AgBaAsS4 (P2/m) by ML-r²SCAN+rVV10 -> hole mass 1.11 m_e
PuCu2Ra2Se5 (C2/m) by ML-r²SCAN+rVV10 -> formation energy -1.54 eV/atom
In3As2SeF17 (P2/m), neutral Va_In center, In-rich growth conditions by ML-r²SCAN+rVV10 -> formation energy 5.71 eV
tetragonal SnO(001) covered by tetragonal CoGa3(100) by ML-r²SCAN+rVV10 (remark: this method failed a lab check) -> work of separation 0.87 J/m²
CeZrSr2O6 (Fm-3m), oxygen vacancy diffusion, ion charge: -2, path: the easiest by ML-HSE06 on a learned potential's paths -> migration barrier 0.51 eV
W2Sr3O9 (C2), (1 1 -1) face, from the bulk band edges by ML-r²SCAN+U -> ionization potential 6.65 eV
1L BiOI supported on Y(0001) by ML-r²SCAN+rVV10 with HSE06 band edges (remark: this method failed a lab check) -> electron barrier -0.76 eV
ThSr2Si2O8 (R-3m) by ML-r²SCAN+rVV10 -> formation energy -3.47 eV/atom
Ni(001)/Ga2O3(010) (β-gallia structure) stack by ML-r²SCAN+rVV10 with HSE06 band edges -> electron barrier 1.12 eV
BiPbNa2 (Fm-3m) by ML-r²SCAN+rVV10 -> shear modulus 15.2 GPa
a-P2O5–Al2O3 (55 mol% P2O5, 45 mol% Al2O3) by ML-r²SCAN with HSE06's shift (remark: a learned potential made the glass; this method failed a lab check) -> predicted Tauc gap 7.18 eV
Hf2La2O7 (C2/m), La_i center, in the growth environment that most promotes this defect by ML-r²SCAN with HSE06 band edges (remark: further charges may be stable) -> formation energy with Fermi level in mid gap -1.07 eV
Na2SrSn4 (Ima2) by ML-DFT-r2SCAN -> hole mass 0.36 m_e
Mo(110)/VSi2(11−21) (C40 type) stack by ML-r²SCAN+rVV10 (remark: this method failed a lab check) -> work of separation 4.57 J/m²
Hf8InCaF3N7 (P21) by ML-DFT-r2SCAN -> formation energy -2.05 eV/atom
cubic Cs2TeBr6(100) covered by β-BaCu4S3(010) by ML-r²SCAN+rVV10 (remark: this method failed a lab check) -> work of separation 0.33 J/m²
monolayer GaS on Al(111) by ML-r²SCAN+rVV10 with HSE06 band edges (remark: this method failed a lab check) -> electron barrier 0.62 eV
a-In2O3–WO3–ZnO (32.5 mol% In2O3, 41.1 mol% WO3, 26.5 mol% ZnO) by ML-r²SCAN+rVV10 (remark: a learned potential made the glass) -> Young's modulus 77 GPa
Th2YAs3Te (Cc) by ML-DFT-HSE06 -> predicted band gap 0.71 eV
V2InFeO8 (Pnnm) by ML-r²SCAN+U -> electron effective mass 11.2 m_e
Cu3Au(111)/C-ended Ti3AlC(111) (antiperovskite type) stack by ML-r²SCAN+rVV10 (remark: this method failed a lab check) -> work of separation 3.33 J/m²
Nb5P4Ir2Pd2 (R-3m) by ML-DFT-r2SCAN -> formation energy -0.82 eV/atom
rhombohedral AgScO2(01-12) covered by antifluorite K2S(111) by ML-r²SCAN+rVV10 (remark: this method failed a lab check) -> work of separation 0.44 J/m²
interface of LaGaO3 with BaTiO3, pseudomorphic on CaTiO3(001) by an ML model of a dielectric-dependent hybrid with spin–orbit coupling (remark: this method failed a lab check) -> electron barrier from the first layer into the second -2.27 eV